Surrogate-model predictions

At the estimated r2SCAN level, the interstitial N atom [+3] in HfO2 (polar orthorhombic) shows a migration barrier of 0.93 eV.